Predictions of a model fitted to DFT for possibly hypothetical materials (not calculations):

When non-crystalline Sc-Se-Sb (13 at.% Se and 5 at.% Sb, balance Sc) is calculated with ML-r2SCAN with HSE06's shift (remark: a learned potential made the glass; this method failed a lab check), the estimated Tauc optical gap is 2.67 eV. When rhombohedral AgFe2SbSe4 (R-3m) is calculated with ML-r2SCAN, the bulk modulus B is 63 GPa. We ran ML-r2SCAN with HSE06 band edges on a H_i center in scheelite-type RbIO4 (remark: further charges may be stable) and found that its (0/−) acceptor level above the valence band is 2.96 eV. When monoclinic GeSiSe4 (P21/c) is calculated with ML-r2SCAN (remark: without LO-TO splitting), the highest phonon wavenumber at q = 0 (without LO–TO splitting) is 466 cm-1.